crystal, space group, method, DD-r2SCANH minimum direct gap minus fundamental gap [eV]
BAsO4, I41md, ML-DD-r²SCANH with spin-orbit coupling, 0.02